glassy gallium-antimony-sulfur (10 at.% Ga, 6 at.% Sb and 84 at.% S) by ML-r2SCAN+D3 (remark: a learned potential made the glass) → formation energy per atom (ΔEf) -0.10 eV/atom
glassy indium-arsenic-antimony-selenium (8 at.% In, 5 at.% As, 15 at.% Sb and 72 at.% Se) by ML-r2SCAN+D3 (remark: a learned potential made the glass) → formation energy per atom (ΔEf) -0.15 eV/atom
glassy Si-Sr-O (cation ratio Si:Sr = 74:26) by ML-DFT-r2SCAN (remark: a learned potential made the glass) → formation energy per atom (ΔEf) -3.03 eV/atom
amorphous Y61Se34Ta5 oxynitride with 33% N by ML-DFT-r2SCAN (remark: a learned potential made the glass) → formation energy per atom (ΔEf) -2.42 eV/atom